Calculated results with some random noise added

approximate HSE06 hybrid DFT gives a vacancy–Ga defect pair (V_Al–Ga_Al) in wurtzite AlN (remark: Ga_Al–v_Al can rearrange into a lower defect; v_Al can rearrange into a lower defect) a binding energy Eb (energy cost of separating the pair) for Ga_Al× + V_Al• → (Ga_Al-V_Al)• of 0.12 eV. approximate HSE06 hybrid DFT predicts that a Sc–In defect pair (Sc_Hf–In_Hf) in baddeleyite-type HfO2 has a binding energy Eb (energy cost of separating the pair) for In_Hf′ + Sc_Hf′ → (In_Hf-Sc_Hf)′′ of -0.17 eV. approximate HSE06 hybrid DFT predicts that a N–In defect pair (N_i–In_Ga) in wurtzite GaN has a binding energy Eb (energy cost of separating the pair) for In_Ga× + N_i•• → (In_Ga-N_i)•• of -0.29 eV. approximate HSE06 hybrid DFT predicts that a Se–S defect pair (Se_As–S_As) in zincblende GaAs (remark: the host may rearrange around S_As–Se_As(0)) has a binding energy Eb (energy cost of separating the pair) for S_As• + Se_As• + 2 e⁻ → (S_As-Se_As)× of -0.35 eV. approximate HSE06 hybrid DFT gives a Na–C defect pair (Na_i–C_O) in alpha-quartz SiO2 in P3221, No. 154 (remark: C_O–Na_i(+3) may not be converged; the host may rearrange around C_O–Na_i(+3)) a binding energy Eb (energy cost of separating the pair) for p-type limit, EF = Ev of -1.69 eV. approximate HSE06 hybrid DFT predicts that a P–B defect pair (P_Si–B_Si) in HfSiO4 in I41/amd, No. 141 has a binding energy Eb (energy cost of separating the pair) for B_Si• + P_Si• → (B_Si-P_Si)•• of -0.4 eV. approximate HSE06 hybrid DFT predicts that N on O's site next to N on O's site in monoclinic ZrO2 in P21/c has a binding energy Eb (energy cost of separating the pair) for N_O• + N_O•• → (N_O-N_O)••• of 4.02 eV. approximate HSE06 hybrid DFT predicts that an Y–P defect pair (Y_Ge–P_Ge) in alpha-quartz GeO2 (remark: Y_Ge can rearrange into a lower defect) has a binding energy Eb (energy cost of separating the pair) for EF = Ev + Eg/2 of 1.03 eV. approximate HSE06 hybrid DFT predicts that a vacancy–Li defect pair (V_O–Li_Zn) in ZnGaInO4 in P2/m, No. 10 (an ordered alloy) has a binding energy Eb (energy cost of separating the pair) for p-type limit, EF = Ev of 0.16 eV. approximate HSE06 hybrid DFT predicts that Li on Mg's site next to Na on Mg's site in MgO in Fm-3m has a binding energy Eb (energy cost of separating the pair) for neutral pair from neutral constituents of 0.33 eV. approximate HSE06 hybrid DFT predicts that a N–C defect pair (N_O–C_O) in monoclinic Ga2O3 has a binding energy Eb (energy cost of separating the pair) for C_O••• + N_O× → (C_O-N_O)••• of 3.13 eV. approximate HSE06 hybrid DFT predicts that a N–N defect pair (N_C–N_C) in diamond (C) has a binding energy Eb (energy cost of separating the pair) for neutral pair from neutral constituents of 4.12 eV.